Estimated by a model fitted to DFT

Q: What does surrogate r²SCAN+rVV10 give for the tetragonal TaMoN(001)/trigonal IrGe₄(101̄1) interface?
A: The ideal work of separation is 1.7 J/m².

Task: estimate the surrogate r²SCAN+rVV10 result for the hexagonal MoTe₂(0001)/rhombohedral AlF₃(011̄2) interface.
Answer: ideal work of separation 0.2 J/m²

Q: What does surrogate r²SCAN+rVV10 give for the FeSi-type PdGa(110)/distorted antiperovskite Ca₃AsN(100) interface (remark: this method failed a lab check: work of separation)?
A: The ideal work of separation is 2.29 J/m².

Q: What does surrogate r²SCAN+rVV10 give for Pm-3m ScPt(110) on Fmmm Rb2P3(001) (remark: this method failed a lab check: work of separation)?
A: The ideal work of separation is 0.41 J/m².

Q: What does surrogate r²SCAN+rVV10 give for P63/mmc Ru(10-11) on Pbcn Mo2C(111)?
A: The ideal work of separation is 4.84 J/m².

Task: estimate the surrogate r²SCAN+rVV10 result for the α-Li₃N(101̄0)/orthorhombic Cd₂GeAs₄(001) interface.
Answer: ideal work of separation 0.56 J/m²

Task: estimate the surrogate r²SCAN+rVV10 result for the α-Ge₃N₄(101̄0)/cubic VFeSb(110) interface.
Answer: ideal work of separation 2.3 J/m²

Task: estimate the surrogate r²SCAN+rVV10 result for the cubic YB₆(111)/cubic CdF₂(111) interface (remark: this method failed a lab check: work of separation).
Answer: ideal work of separation 1.1 J/m²

Q: What does surrogate r²SCAN+rVV10 give for the hexagonal NiSb(101̄1)/trigonal PtSe₂(0001) interface?
A: The ideal work of separation is 1.08 J/m².

Q: What does surrogate r²SCAN+rVV10 give for the cubic LaPt₂(110)/orthorhombic Sr₂Nb₂O₇(010) interface (remark: this method failed a lab check: work of separation)?
A: The ideal work of separation is 1.38 J/m².

Q: What does surrogate r²SCAN+rVV10 give for the hexagonal Nb₃S₄(101̄0)/NaCl-type PaN(100) interface?
A: The ideal work of separation is 2.02 J/m².

Q: What does surrogate r²SCAN+rVV10 give for the orthorhombic HfSi₂(010)/tetragonal YB₄(001) interface?
A: The ideal work of separation is 4.47 J/m².